* GdIr₂Ni₂ [Fddd, orthorhombic]: ML-DFT (r2SCAN) visible light transmission (VLT) through a 10 nm film 17.8 %
* La10Sn21Hg3Se3S2 [P-3m1]: ML-DFT (r2SCAN) visible light transmission (VLT) through a 10 nm film 21.8 %
* VIr₄PdRh₂ [P4/mmm, tetragonal]: ML-DFT (r2SCAN) visible light transmission (VLT) through a 10 nm film 9.0 %
* Y2Ti4W3Se18 [P4/mmm]: ML-r2SCAN+rVV10 visible light transmission (VLT) through a 10 nm film 43.9 %
* LaMgMo [P6̄2m, hexagonal]: ML-DFT (r2SCAN) visible light transmission (VLT) through a 10 nm film 18.4 %
* ScNbZrAu [F4̄3m, cubic]: ML-DFT (r2SCAN) visible light transmission (VLT) through a 10 nm film 22.7 %
* LiTe₂ [P3̄m1, trigonal]: ML-r2SCAN+rVV10 visible light transmission (VLT) through a 10 nm film 54.3 %
* BaCa₂Ti₉Bi₁₂ [Fmmm, orthorhombic]: ML-DFT (r2SCAN) visible light transmission (VLT) through a 10 nm film 24.7 %
* Ba₃Ta₅Re₃Si₅ [Cmcm, orthorhombic]: ML-DFT (r2SCAN) visible light transmission (VLT) through a 10 nm film 25.5 %
* Hf₃Mn₂Ir [Cmmm, orthorhombic]: ML-DFT (r2SCAN) visible light transmission (VLT) through a 10 nm film 18.4 %
* LaAl₅Rh₂ [Cmcm, orthorhombic]: ML-DFT (r2SCAN) visible light transmission (VLT) through a 10 nm film 29.7 %
* La8GaAg2 [C2/m]: ML-DFT (r2SCAN) visible light transmission (VLT) through a 10 nm film 21.9 %